Approximate values: calculated results with some random noise added.

As for InSe/ZrNCl bilayer (remark: this method failed a lab check: barrier for holes), the valence band step from InSe to ZrNCl with approximate r2SCAN+rVV10 with HSE06 band edges comes out at about -1.48 eV.
For MoSTe/ZrSe2 bilayer (remark: unreliable, as it has next to no gap; this method failed a lab check: barrier for holes), approximate r2SCAN+rVV10 with HSE06 band edges gives the valence band step from MoSTe to ZrSe2 as -0.77 eV.
When PtTeSe on PdS2 (remark: this method failed a lab check: barrier for holes) is treated with approximate r2SCAN+rVV10 with HSE06 band edges, the valence band step from PtTeSe to PdS2 is about -0.48 eV.
Q: What is the approximate r2SCAN+rVV10 with HSE06 band edges valence band step from Mo0.75W0.25Te2 to PtSTe for Mo0.75W0.25Te2/PtSTe bilayer (remark: this method failed a lab check: barrier for holes)? A: about -0.5 eV.
Within approximate r2SCAN+rVV10 with HSE06 band edges, the valence band step from GaSe to MoSSe for GaSe/MoSSe bilayer (remark: this method failed a lab check: barrier for holes) comes to 1.02 eV.
We consider GeSe/TiNBr bilayer (remark: unreliable, as it has next to no gap; this method failed a lab check: barrier for holes), for which the approximate r2SCAN+rVV10 with HSE06 band edges valence band step from GeSe to TiNBr is about -1.13 eV.
The approximate r2SCAN+rVV10 with HSE06 band edges functional places the valence band step from BiTeCl to SnS2 for BiTeCl/SnS2 bilayer (remark: this method failed a lab check: barrier for holes) at about -0.8 eV.
Approximate r2SCAN+rVV10 with HSE06 band edges | GeI2/MoTe2 bilayer (remark: this method failed a lab check: barrier for holes) | valence band step from GeI2 to MoTe2 | 0.79 eV
Modelling SrFI on HfSe3 (remark: this method failed a lab check: barrier for holes) with approximate r2SCAN+rVV10 with HSE06 band edges, one finds that the valence band step from SrFI to HfSe3 is 1.33 eV.
Estimated valence band step from ZnPS3 to InSe for ZnPS3/InSe bilayer (remark: this method failed a lab check: barrier for holes) (approximate r2SCAN+rVV10 with HSE06 band edges): about 0.14 eV.
